Neural-network predictions for materials that may not exist:

| formula | symmetry | case | functional | remark | result |
|---|---|---|---|---|---|
| Sr3Al2Sn2 | Immm, No. 71 | Al/Sn site exchange, charge: 0 | ML-r2SCAN meta-GGA | - | energy to exchange two nearby atoms 0.66 eV |
| LiBe2AlTe4 | Fdd2, No. 43 | - | ML-r2SCAN+rVV10 | without LO-TO splitting | highest zone-center phonon frequency 490 cm-1 |
| amorphous Si73Y27 oxynitride with 37% N | - | - | ML-r2SCAN meta-GGA | a learned potential made the glass | formation energy -2.40 eV/atom |
| K2LiTiAs2 | Ibam, No. 72 | interstitial As (As_i) diffusion, path: the easiest | ML-HSE06 on a learned potential's paths | - | migration barrier 0.64 eV |
| a-Ge43Sn24Te33 | - | - | ML-r2SCAN+rVV10 | a learned potential made the glass | Young's modulus 38.9 GPa |
| NdLuO3 | P2/c, No. 13 | - | ML-r2SCAN meta-GGA | without LO-TO splitting | highest zone-center phonon frequency 625 cm-1 |
| Ru3Hf2Ge (010) | Cmmm, No. 65 | - | ML-r2SCAN meta-GGA | - | surface energy 2.17 J/m2 |
| YZn (100) deposited on rhombohedral Al2O3 (0001) | - | - | ML-r2SCAN+rVV10 | this method failed a lab check | work of separation 2.12 J/m² |